A fitted model's guesses for possibly hypothetical materials (not simulated directly)

Q: What does an ML model of a dielectric-dependent hybrid + spin-orbit coupling give for the KxNa1−xTaO3 (x = 0.5)/KTaO3 heterojunction on Ba0.5Ca0.5Hf0.25Sn0.75O3(001) (remark: this method failed a lab check)?
A: The valence band offset E_v(first layer) − E_v(second layer) is 0.00 eV.

Task: estimate the ML model of a dielectric-dependent hybrid + spin-orbit coupling result for SrTiO3/NaNb0.75Sb0.25O3 on CaZrO3(001) (remark: this method failed a lab check).
Answer: valence band offset E_v(first layer) − E_v(second layer) 0.41 eV

Q: What does an ML model of a dielectric-dependent hybrid + spin-orbit coupling give for the NaNbxSb1−xO3 (x = 0.75)/NaxAg1−xSbO3 (x = 0.5) heterojunction on LaAl0.5Ga0.5O3(001) (remark: this method failed a lab check)?
A: The valence band offset E_v(first layer) − E_v(second layer) is -1.09 eV.

Q: What does an ML model of a dielectric-dependent hybrid + spin-orbit coupling give for the BaZrO3/Sr0.5Pb0.5Zr0.25Hf0.75O3 heterojunction on SrSnO3(001) (remark: this method failed a lab check)?
A: The valence band offset E_v(first layer) − E_v(second layer) is -1.20 eV.

Task: estimate the ML model of a dielectric-dependent hybrid + spin-orbit coupling result for the β-(AlxGa1−x)2O3 (x = 0.625)/β-(AlxIn1−x)2O3 (x = 0.75) heterojunction on β-Al0.5Ga1.5O3(−201) (remark: this method failed a lab check).
Answer: valence band offset E_v(first layer) − E_v(second layer) -0.29 eV

Q: What does an ML model of a dielectric-dependent hybrid + spin-orbit coupling give for BaHf0.25Ti0.75O3/PbTiO3 on SrTiO3(001) (remark: this method failed a lab check)?
A: The valence band offset E_v(first layer) − E_v(second layer) is -1.16 eV.

Task: estimate the ML model of a dielectric-dependent hybrid + spin-orbit coupling result for the β-Al1.5In0.25Ga0.25O3/β-Al0.25In0.5Ga1.25O3 heterojunction on β-AlGaO3(−201) (remark: this method failed a lab check).
Answer: valence band offset E_v(first layer) − E_v(second layer) -0.59 eV

Task: estimate the ML model of a dielectric-dependent hybrid + spin-orbit coupling result for the NaSbO3/BiAlxSc1−xO3 (x = 0.5) heterojunction on Sr0.5Pb0.5SnO3(001) (remark: this method failed a lab check).
Answer: valence band offset E_v(first layer) − E_v(second layer) -1.04 eV

Task: estimate the ML model of a dielectric-dependent hybrid + spin-orbit coupling result for SrSnO3/LaAl0.25Sc0.75O3 on PrScO3(001) (remark: this method failed a lab check).
Answer: valence band offset E_v(first layer) − E_v(second layer) -0.69 eV

Q: What does an ML model of a dielectric-dependent hybrid + spin-orbit coupling give for CaZr0.75Ti0.25O3/SrHf0.75Ti0.25O3 on KTaO3(001) (remark: this method failed a lab check)?
A: The valence band offset E_v(first layer) − E_v(second layer) is -0.03 eV.

Q: What does an ML model of a dielectric-dependent hybrid + spin-orbit coupling give for the LaxBi1−xLuO3 (x = 0.5)/BaTiO3 heterojunction on BaSnO3(001) (remark: this method failed a lab check)?
A: The valence band offset E_v(first layer) − E_v(second layer) is 0.64 eV.

Q: What does an ML model of a dielectric-dependent hybrid + spin-orbit coupling give for the BaxPb1−xSnO3 (x = 0.5)/YLuO3 heterojunction on Ba0.5Pb0.5SnO3(001) (remark: this method failed a lab check)?
A: The valence band offset E_v(first layer) − E_v(second layer) is -0.48 eV.